Surrogate-model predictions

1. CaMg2As2(10-11) [P-3m1]/Ca4As2O(101) [I4/mmm]: ML-r2SCAN+rVV10 interface separation energy 1.4 J m⁻²
2. TiAl3(112) [I4/mmm]/GaN(11-20) [P63mc]: ML-r2SCAN+rVV10 (remark: this method failed a lab check: work of separation) interface separation energy 2.7 J m⁻²
3. Te2O5(001) [P21]/LiO(0001) [P63/mmc]: ML-r2SCAN+rVV10 interface separation energy 0.8 J m⁻²
4. WP2(111) [Cmc21]/YSi(010) [Cmcm]: ML-r2SCAN+rVV10 interface separation energy 2.4 J m⁻²
5. Na(110) [Im-3m]/NaTmS2(0001) [R-3m]: ML-r2SCAN+rVV10 (remark: this method failed a lab check: work of separation) interface separation energy 0.6 J m⁻²
6. Zr2Se(100) [Pnnm]/Fe4N(100) [Pm-3m]: ML-r2SCAN+rVV10 interface separation energy 3.2 J m⁻²
7. Al(111) bonded to TiO2(101) (anatase type): ML-r2SCAN+rVV10 (remark: this method failed a lab check: a work of adhesion's change between two substrates) work of interfacial separation per unit area 1 J m⁻²
8. CaSO4(001) [Cmcm]/MgI2(0001) [P-3m1]: ML-r2SCAN+rVV10 interface separation energy 0.2 J m⁻²
9. KZnF3(100) [Pm-3m]/Ba3P2O8(0001) [R-3m]: ML-r2SCAN+rVV10 interface separation energy 0.5 J m⁻²
10. Rb2Se(111) [Fm-3m]/Ba3V2O8(0001) [R-3m]: ML-r2SCAN+rVV10 interface separation energy 0.8 J m⁻²
11. LiCoO2(10-14) [R-3m]/Cu2ZnSnS4(001) [I-4]: ML-r2SCAN+rVV10 interface separation energy 0.9 J m⁻²
12. Ru(0001) bonded to cuprite-structured Cu2O(111): ML-r2SCAN+rVV10 (remark: this method failed a lab check: a work of adhesion's change between two substrates) work of interfacial separation per unit area 2.4 J m⁻²
13. Zr(0001) on TiO2(101) (rutile structure): ML-r2SCAN+rVV10 (remark: this method failed a lab check: a work of adhesion's change between two substrates) work of interfacial separation per unit area 2.9 J m⁻²
14. SrSn(001) [Cmcm]/TaN(10-10) [P-62m]: ML-r2SCAN+rVV10 interface separation energy 2.4 J m⁻²
15. NbSe3(001) [P21/m]/Ba2ZnN2(101) [I4/mmm]: ML-r2SCAN+rVV10 (remark: this method failed a lab check: work of separation) interface separation energy 0.7 J m⁻²
16. P4/mmm MnPt(110) on P63/mmc MoTe2(0001): ML-r2SCAN+rVV10 (remark: this method failed a lab check: work of separation) interface separation energy 1.1 J m⁻²
17. Cmc21 MoP2(010) on P63/mmc Co(0001): ML-r2SCAN+rVV10 interface separation energy 2.8 J m⁻²
18. I4/m Ti4O5(001) on P-62m Pt2Ge(10-11): ML-r2SCAN+rVV10 interface separation energy 2.6 J m⁻²
19. Cmcm Zr3AlN(001) on Pa-3 PdAs2(100): ML-r2SCAN+rVV10 interface separation energy 3 J m⁻²
20. W(110) [Pm-3n]/Ni3Si(110) [Pm-3m]: ML-r2SCAN+rVV10 interface separation energy 6.1 J m⁻²
21. I4/mmm Gd2BiO2(103) on Fm-3m Pt(110): ML-r2SCAN+rVV10 interface separation energy 2.8 J m⁻²
22. Pm-3m ErMg(100) on P63/mmc Ta2GaC(0001): ML-r2SCAN+rVV10 interface separation energy 3.4 J m⁻²
23. CaCN2(01-12) [R-3m]/SrSiO3(11-1) [C2/c]: ML-r2SCAN+rVV10 interface separation energy 0.7 J m⁻²
24. HfO2(100) [P42/nmc]/ScNbO4(010) [P2/c]: ML-r2SCAN+rVV10 interface separation energy 1.6 J m⁻²
25. ThTe(110) [Pm-3m]/Nd2O2Se(01-11) [P-3m1]: ML-r2SCAN+rVV10 (remark: this method failed a lab check: work of separation) interface separation energy 1.2 J m⁻²
26. Pd5B2(100) [C2/c]/Zr(0001) [P63/mmc]: ML-r2SCAN+rVV10 interface separation energy 4.1 J m⁻²
27. Gd2BiO2(001) [I4/mmm]/VIr3(111) [Pm-3m]: ML-r2SCAN+rVV10 interface separation energy 3.5 J m⁻²
28. PtGe(101) [Pnma]/La2BiO2(101) [I4/mmm]: ML-r2SCAN+rVV10 interface separation energy 1.4 J m⁻²
29. W(100) [Im-3m]/ZrCoBi(110) [F-43m]: ML-r2SCAN+rVV10 (remark: this method failed a lab check: work of separation) interface separation energy 3.7 J m⁻²
30. NdPt2(111) [Fd-3m]/LaZn5(0001) [P6/mmm]: ML-r2SCAN+rVV10 interface separation energy 3.3 J m⁻²
31. Nb3Te4(10-10) [P63/m]/TiO2(101) [I41/amd]: ML-r2SCAN+rVV10 (remark: this method failed a lab check: work of separation) interface separation energy 1.2 J m⁻²
32. CaPtF6(01-12) [R-3]/Ga2AsP(100) [P-4m2] [zincblende (110)]: ML-r2SCAN+rVV10 interface separation energy 0.6 J m⁻²